Values estimated by a neural network for possibly hypothetical materials

We ran ML-r2SCAN meta-GGA on Ca6Ga3Ir3Zn41 [P21/c] and found that its absorptance averaged over the solar spectrum in the opaque limit is 30.2 %.
When As8Ba4Cu8GeTe6V [F-43m] is calculated with ML-r2SCAN meta-GGA, the absorptance averaged over the solar spectrum in the opaque limit is 59.9 %.
When La2SbN [P4/nmm] is calculated with ML-r2SCAN meta-GGA, the absorptance averaged over the solar spectrum in the opaque limit is 65.5 %.
When SSc6Si2Te3 [C2/m] is calculated with ML-r2SCAN+rVV10, the absorptance averaged over the solar spectrum in the opaque limit is 58.4 %.
We ran ML-r2SCAN meta-GGA on AgIr3Sn4Y2 [P-4m2] and found that its absorptance averaged over the solar spectrum in the opaque limit is 42.7 %.
We ran ML-r2SCAN meta-GGA on CoGd12 [I4/mmm] and found that its absorptance averaged over the solar spectrum in the opaque limit is 45.6 %.
When Ge4Ni2Sr3 [C2/m] is calculated with ML-r2SCAN meta-GGA, the absorptance averaged over the solar spectrum in the opaque limit is 51.4 %.
When La12ScMg3 [P4/mmm] is calculated with ML-r2SCAN meta-GGA, the absorptance averaged over the solar spectrum in the opaque limit is 29.3 %.
When Al4GaAg5Pt3Rh9 [R3m] is calculated with ML-r2SCAN meta-GGA, the absorptance averaged over the solar spectrum in the opaque limit is 34.7 %.
When Mn10Nb2Ta2Ti3Zr3 [Cm] is calculated with ML-r2SCAN meta-GGA, the absorptance averaged over the solar spectrum in the opaque limit is 40.6 %.
We ran ML-r2SCAN meta-GGA on PPt5 [C2/m] and found that its absorptance averaged over the solar spectrum in the opaque limit is 35.0 %.
When EuRhSn4W2 [P4/mmm] is calculated with ML-r2SCAN meta-GGA, the absorptance averaged over the solar spectrum in the opaque limit is 46.0 %.
We ran ML-r2SCAN+rVV10 on InIr2S3 [P-3m1] and found that its absorptance averaged over the solar spectrum in the opaque limit is 56.1 %.
When LaP6TiZr8 [I4/mmm] is calculated with ML-r2SCAN meta-GGA, the absorptance averaged over the solar spectrum in the opaque limit is 43.6 %.
We ran ML-r2SCAN meta-GGA on CHf3Sn [Pm-3m] and found that its absorptance averaged over the solar spectrum in the opaque limit is 48.3 %.
When ErTi2Pd [P4mm] is calculated with ML-r2SCAN meta-GGA, the absorptance averaged over the solar spectrum in the opaque limit is 38.8 %.